However they are worded, all statements below give machine-learned estimates of the named method's results, not calculations or measurements. Some random noise has been added.

For an interface holding 7.0 atoms/nm² of carbon between Pt(111) and α-cristobalite-structured SiO2(001) (remark: not checked against measurements), the ML-estimated r2SCAN relaxed separation work is 1.9 J/m2.
The entry for the chromium interstitial at the interface of HfOs on Si(110) (remark: an idealized interface) records the ML-estimated r2SCAN interface segregation energy as -2.5 eV.
What does ML-estimated r2SCAN give for the dopant segregation energy of bismuth on a host lattice site at the boundary between Si(100) and a film of Al2O3 (remark: an idealized interface; a learned potential made the glass)? -0.7 eV.
The ML-estimated HSE06 functional places the sequential binding energy (energy with which the preformed neutral cluster holds one further neutral interstitial) for the defect in diamond cubic Si (Fd-3m) made by adding the Ru_i defect to a dopant-vacancy complex of composition C2V at about 3.8 eV.
